Estimated by a model fitted to DFT

crystal  space group  system  functional  result
rhombohedral LaAlO3  R-3c  Cu_i-Cu_i pair  ML-HSE06  binding energy of the pair in charge state +4 -0.33 eV
h-BN  -  complex of In at a B site and N at a B site  surrogate HSE06  binding energy (positive if they attract) (In_B(+1) + N_B(+1) → In_B–N_B(+2)) 1.17 eV
wurtzite GaN  -  Ca_Ga-C_i complex  estimated HSE06  energy released by the reaction Ca_Ga(-1) + C_i(+1) → Ca_Ga–C_i(0) 1.02 eV
HfZrO4  Pc  beryllium at a hafnium site next to cadmium on the zirconium site, an ordered alloy  ML-predicted HSE06  binding energy (positive if they attract) (Fermi level at the host's own trapped hole's level) 1.16 eV
rutile SnO2  P42/mnm  C on the O site next to an extra, interstitial F atom  ML-HSE06  binding energy associated with C_O(+2) + F_i(-1) → C_O–F_i(+1) 1.38 eV
bixbyite Sc2O3  -  As_O substitutional defect and one Fe atom in place of a host Sc atom on neighbouring sites  ML-predicted HSE06  binding energy (positive if they attract) (As_O(-1) + Fe_Sc(-2) → As_O–Fe_Sc(-3)) 0.39 eV
4H-SiC  -  nearest-neighbour pair of Re substituting for C and Sc on the C sublattice  ML-estimated HSE06  binding energy (positive if they attract) (Re_C(+1) + Sc_C(-1) → Re_C–Sc_C(0)) 1.05 eV
β-Ga2O3  -  tin atom occupying a gallium site paired with a fluorine atom at an interstitial site  ML-predicted HSE06  binding energy when E_F lies at the host's own trapped hole's level -0.31 eV
HfO2  Pca21  1NN complex of substitutional N on the O site with substitutional Lu on the Hf site  ML-predicted HSE06  pair binding energy (Lu_Hf(-1) + N_O(+3) → Lu_Hf–N_O(+2)) 0.68 eV
monoclinic ZrO2  P21/c  complex of P substituting for Zr and Sc replacing a Zr atom  ML-HSE06  equilibrium binding energy at the conduction band's bottom -0.29 eV
α-Al2O3  -  nearest-neighbor pair of a lithium atom at an interstitial site and iron on the aluminum site  ML-estimated HSE06  binding energy of the complex formed via Fe_Al(+2) + Li_i(+1) → Fe_Al–Li_i(+3) -0.79 eV
zinc-blende GaAs  F-43m  Zr on Ga's site next to interstitial Cr  ML-estimated HSE06  binding energy for all-neutral constituents 0.34 eV
wurtzite AlN  -  Co_i interstitial beside Zr replacing an Al atom  surrogate HSE06  binding energy of the pair in charge state -2 1.02 eV
bulk 2H-MoS2  -  Be on Mo's site next to F on S's site  ML-predicted HSE06  binding energy (positive if they attract) (Be_Mo(-2) + F_S(0) → Be_Mo–F_S(-2)) 1.71 eV
hexagonal La2O3  -  Hf_La-Be_i pair  ML-estimated HSE06  energy gain upon Hf_La(-1) + Be_i(0) → Hf_La–Be_i(-1) 0.38 eV
α-quartz SiO2  -  Al on Si's site next to interstitial Li  ML-HSE06  E_B (neutral) 7.39 eV
tetragonal SrTiO3  -  Na_Ti-Co_i complex  ML-HSE06  binding energy of the complex formed via Na_Ti(-3) + Co_i(+2) → Na_Ti–Co_i(-1) 0.65 eV
wurtzite ZnO  -  Mg_Zn-Se_O pair  ML-predicted HSE06  binding energy (positive if they attract) (Mg_Zn(0) + Se_O(0) → Mg_Zn–Se_O(0)) -0.21 eV
Si-I  -  complex of gold in place of one silicon atom and a nitrogen atom at an interstitial site  surrogate HSE06  binding energy of the pair in charge state +1 1.1 eV
beta-Si3N4  -  first-neighbour pair formed by one Cr atom in an interstitial position and Zr occupying one Si site  surrogate HSE06  charge-neutral pair binding energy 0.95 eV
2H-WSe2  P63/mmc  Cr at an interstitial site immediately neighbouring the Se monovacancy  surrogate HSE06  pair binding energy (v_Se(0) + Cr_i(+2) → v_Se–Cr_i(+2)) 0.9 eV
bixbyite In2O3  Ia-3  Nb atom occupying an In site paired with a Si_In substitution  ML-predicted HSE06  binding energy (positive if they attract) (Nb_In(+2) + Si_In(+1) → Nb_In–Si_In(+3)) -0.08 eV
GaSb-I  -  Lu on the Ga sublattice adjacent to Ba occupying one Ga site  ML-HSE06  binding energy of the 0 complex 0.02 eV
InGaZnO4  P2/m  Ge_Ga-Ta_Zn pair, an ordered alloy  ML-estimated HSE06  binding energy associated with Ge_Ga(+1) + Ta_Zn(+2) → Ge_Ga–Ta_Zn(+3) -0.59 eV